Rough figures, taken from calculations and perturbed at random

fcc Ag, vacancy-mediated Au_Ag (V_Ag partner)
functional: approximate r2SCAN
long-range migration barrier (in all three dimensions): 0.48 eV

SiC, P_i [+3], 3C
functional: approximate r2SCAN
remark: In r2SCAN a form with the displaced host atom further from the guest, or the host further rearranged, lies up to 0.5 eV below the lowest compact form
migration energy (in all three dimensions): 1.74 eV

TaN, Mo on Ta moving with a neighbouring V_Ta, WC-type
functional: approximate r2SCAN
migration barrier (within the (0 0 1) plane): 3.49 eV

zircon, ZrSiO4, Ar_i in the 0 charge state
functional: approximate HSE06
remark: In r2SCAN a form with the displaced host atom further from the guest, or the host further rearranged, lies up to 0.2 eV below the lowest compact form
migration energy (along [0 0 1]): 0.2 eV

ZnTe, As_int, q = -1, zinc-blende
functional: approximate HSE06
kinetic barrier to long-range diffusion (in all three dimensions): 0.38 eV

anatase TiO2, mobile interstitial As [+5]
functional: approximate r2SCAN
migration barrier (in all three dimensions): 1.32 eV

CaF2 (space group Fm-3m), Hf_i with charge +2, fluorite-type, unpaired electrons: 2
functional: approximate r2SCAN
diffusion barrier (in all three dimensions): 3.2 eV

GeO2 (space group P42/mnm), substitutional Sn on the Ge sublattice diffusing with a Ge vacancy in charge state -4, rutile
functional: approximate r2SCAN
migration barrier (along [0 0 1]): 2.98 eV

CdTe (space group F-43m), vacancy-assisted Zn on Cd sites (with V_Cd) carrying total charge -2, zinc-blende
functional: approximate HSE06
migration barrier (in all three dimensions): 1.76 eV

monoclinic HfO2, interstitial Al atoms in the +3 charge state
functional: approximate r2SCAN
activation energy for migration (within the (1 0 0) plane): 2.54 eV

LiTaO3, mobile interstitial H with charge +1, rhombohedral
functional: approximate HSE06
diffusion barrier (along [1 -1 -1]): 0.36 eV

Si3N4, +2 state of the Zr interstitial, β-phase, unpaired electrons: 2
functional: approximate r2SCAN
migration barrier (along [0 0 1]): 0.81 eV

SiGe (space group F-43m), B migration by the interstitial mechanism, ordered zinc-blende, charge -1
functional: approximate r2SCAN
rate-limiting migration barrier (in all three dimensions): 0.55 eV

rhombohedral LaAlO3, Au interstitial carrying total charge +3
functional: approximate r2SCAN
diffusion barrier (in all three dimensions): 3.44 eV

Y3Al5O12 (space group Ia-3d), Cl_O + V_O complex in the +3 charge state, garnet
functional: approximate HSE06
migration enthalpy (in all three dimensions): 2.21 eV

fcc Rh, B_i
functional: approximate r2SCAN
hopping barrier for long-range diffusion (in all three dimensions): 1.88 eV